Estimates, from a fitted model

compound | ML-estimated dielectric constant ε_∞
MgGa₃Ag₃Se₇ 6.5
MnMgSi₂O₆ 2.86
Cs₉Bi₄I₃Br₁₈ 3.82
NaP₂F₁₁ 1.70
ordered MgSi₀.₇₅Ge₀.₂₅P₂ 7.7
Ge3(FeS3)4 8.0
Al₀.₂₃Zn₀.₀₂Ga₀.₇₄₂₅La₀.₀₀₇₅N 4.86
Al₀.₆₄In₀.₁₃Ga₀.₂₀₇B₀.₀₂₃N 4.56